The following values are all machine-learning estimates of the named functional's results, rather than calculations or measurements. Some random noise has been added.

For the relaxed interfacial work of separation of the Cu(111)/Nb2C(01-11) junction incorporating oxygen at a dose of 9.9e14 cm^-2 (remark: this method has passed no lab check, and failed one on pairs that react), surrogate r2SCAN+rVV10 yields about 1.02 J/m^2.
Based on surrogate DFT-r2SCAN, the relaxed separation energy per unit area for the interface between Cu(111) and MoSi-terminated Mo3Si(001) containing chlorine at a coverage of 1/4 ML (remark: not checked against measurements) is estimated at 0.05 J/m^2.
Modelling Li(110) on HfC(110) with magnesium at a coverage of 1.05 ML between them (remark: not checked against measurements) with surrogate DFT-r2SCAN, one finds that the impurity-modified work of separation is 1.40 J/m^2.
Next is a layer of Os(0001) on a substrate of ε-TaN-type TaN(10-11) with nitrogen at an areal density of 8.1 nm^-2 sandwiched between them (remark: not checked against measurements), where surrogate DFT-r2SCAN puts the relaxed separation work (lower of the values for leaving the impurity on the film or on the substrate) at 2.1 J/m^2.
The table lists the surrogate DFT-r2SCAN relaxed work of adhesion for the Bi(0001)/YOF(0001) boundary decorated with fluorine at a dose of 2.7e14 cm^-2 (remark: not checked against measurements) as 0.1 J/m^2.
In surrogate DFT-r2SCAN, the relaxed film-substrate work of separation associated with Ca(111) on B-terminated W2B(001) with sulfur impurities at 8.9e14 cm⁻² trapped beneath the film (remark: not checked against measurements) is 0.8 J/m^2.
With the surrogate r2SCAN+rVV10 functional, the relaxed film-substrate work of separation for an overlayer of Cu(111) on VB(101) with 1.5e14 atoms/cm² of boron at the buried interface (remark: this method has passed no lab check, and failed one on pairs that react) works out to 3.69 J/m^2.
This section concerns the Au(111)-on-SrMoO4(001) interface carrying 1.2e15 atoms/cm² of carbon (remark: not checked against measurements), whose relaxed separation work in surrogate DFT-r2SCAN is 0.0 J/m^2.
Using surrogate DFT-r2SCAN, we find that the work of separation (relaxed, with the impurity staying on whichever surface gives the lower energy) for Ir(111) on PtCoO2(01-12) with 8.7e14 atoms/cm² of hydrogen where the two meet (remark: not checked against measurements) is 1.1 J/m^2.
Entry for the Au(001)/VB(111) junction incorporating sulfur at 1.00 monolayer coverage (remark: this method has passed no lab check, and failed one on pairs that react): surrogate r2SCAN+rVV10 relaxed work of adhesion = 0.9 J/m^2.
Property: relaxed separation work; system: the In(101)/B-terminated VB2(0001) stack with 0.43 ML of fluorine between the layers (remark: this method has passed no lab check, and failed one on pairs that react); surrogate r2SCAN+rVV10 value: about 1.9 J/m^2.
Method: surrogate DFT-r2SCAN; property: separation energy per unit area (after relaxation, impurity kept on the side that minimizes the energy); structure: the Ag(111)/B-terminated VB2(0001) junction incorporating 1.9 atoms of magnesium per square nanometre (remark: not checked against measurements); value: about 1.1 J/m^2.
Note that the surrogate r2SCAN+rVV10 interfacial work of separation (both surfaces relaxed, impurity retained by the one that binds it more strongly) for WSi2(001) covered first with nitrogen at a dose of 4.9e14 cm^-2 and then with TiN(001) (remark: this method has passed no lab check, and failed one on pairs that react) is 1.7 J/m^2.
Estimated work of separation after relaxation for the interface between Mg(0001) and TiN(001) containing sulfur impurities at 8.1e14 cm⁻² (remark: this method has passed no lab check, and failed one on pairs that react) (surrogate r2SCAN+rVV10): 0.9 J/m^2.
In the case of In(101) on ZrSi2(001) with carbon at an areal density of 11.0 nm^-2 between them (remark: this method has passed no lab check, and failed one on pairs that react), the work of separation (relaxed, with the impurity staying on whichever surface gives the lower energy) from surrogate r2SCAN+rVV10 is 0.69 J/m^2.
Note that the surrogate DFT-r2SCAN relaxed separation energy per unit area for Ce(001) on Ta2C(01-12) with 8.0 atoms/nm² of sulfur trapped beneath the film (remark: not checked against measurements) is 2.2 J/m^2.
For the relaxed interfacial work of separation for the Ru(0001)/C-terminated W2C(110) boundary decorated with chlorine at a dose of 2.5e14 cm^-2 (remark: this method has passed no lab check, and failed one on pairs that react), the surrogate r2SCAN+rVV10 value is 1.90 J/m^2.
